Rough figures, taken from calculations and perturbed at random

approximate HSE06 run on 4H-SiC in P63mc, Ga on Si's site next to interstitial O finished: +1/0 transition level relative to the CBM (downward) = 2.66 eV
approximate HSE06 run on zinc-blende GaAs, As on Ga's site next to a vacancy of Ga (remark: As_Ga–v_Ga can rearrange into a lower defect) finished: ε(-1/-2) measured down from the conduction band edge = 0.23 eV